Predictions of a model fitted to DFT for materials that may not exist (not calculations)

Crystal	Space group	Functional	Result
ZrSn3O8	P2/m	ML-r²SCAN	ion-clamped dielectric constant (r²SCAN) 4.2
cubic O7 W2 Zn1	P4332	ML-r²SCAN	electronic part of the relative permittivity (εel) 3.6
trigonal B1 Co1 O6 W1	P321	ML-HSE	electronic part of the relative permittivity (εel) 5.4
monoclinic Gd1 Ge1 K1 Se4	P21	ML-HSE	electronic part of the relative permittivity (εel) 5.2
GaSiAs	Pmn21	ML-r²SCAN	ion-clamped dielectric constant (r²SCAN) 12
NH4In4Br5	P-4	ML-r²SCAN	ion-clamped dielectric constant (r²SCAN) 5.6
hexagonal Ba1 Bi2 O4	P63	ML-r2SCANh	electronic part of the relative permittivity (εel) 4.0
monoclinic Ir2 Nb1 Sn2 Ta1	Pm	ML-r²SCAN	electronic part of the relative permittivity (εel) 18
monoclinic La1 Mn1 O4	P21/c	ML-HSE	electronic part of the relative permittivity (εel) 4.3
LaNbO4	P2/c	ML-HSE	electronic part of the relative permittivity (εel) 4.3
monoclinic La1 Mn1 N4 Ra1	P21/m	ML-r²SCAN	electronic part of the relative permittivity (εel) 6.1
orthorhombic Ca2 La1 O6 Sb1	Cmmm	ML-HSE	electronic part of the relative permittivity (εel) 3.6
SrCd2Ge3O9	P21/m	ML-r²SCAN	ion-clamped dielectric constant (r²SCAN) 3.4
tetragonal In2 La3 Na1 Se8	I-42d	ML-r²SCAN	electronic part of the relative permittivity (εel) 7.5
rhombohedral Al2 B3 Ga3 N8	R3m	ML-HSE	electronic part of the relative permittivity (εel) 4.5
monoclinic Ge1 O8 P2 Sr1	C2/m	ML-r²SCAN	electronic part of the relative permittivity (εel) 2.8
C4H2ON3ClF6	P-1	ML-PBEsol+U	electronic part of the relative permittivity (εel) 2.4
orthorhombic Ca1 Lu2 O4	Pnma	ML-r2SCANh	electronic part of the relative permittivity (εel) 3.8
Ca2FePdH6	P-3m1	ML-r²SCAN	ion-clamped dielectric constant (r²SCAN) 7.0
monoclinic Cs7 Ga2 S17 Sb7	P21/c	ML-r²SCAN	electronic part of the relative permittivity (εel) 5.0
monoclinic O6 P1 Sc1	P21/c	ML-r²SCAN	ion-clamped dielectric constant (r²SCAN) 2.7
triclinic As10 K8 Mg2 Ti4 Zn3	P-1	ML-r²SCAN	electronic part of the relative permittivity (εel) 8.0
tetragonal Ag1 Ga1 Se4 Si1	I-4	ML-HSE	electronic part of the relative permittivity (εel) 6.4
LiSnBr3Cl	C2	ML-r2SCANh	electronic part of the relative permittivity (εel) 3.8